Surrogate-model predictions for known or invented materials (not first-principles results):

When cubic ZrO2 (110) covered by hexagonal Cr2AlC (0001) is calculated with ML-r2SCAN+rVV10 with HSE06 band edges (remark: this method failed a lab check), the electron barrier is 0.92 eV. We ran ML-r2SCAN+rVV10 with HSE06 band edges on Im-3m Ta(110) on Pm-3m Ca3SnO(110), fit 2 (remark: this method failed a lab check) and found that its electron barrier is 0.45 eV.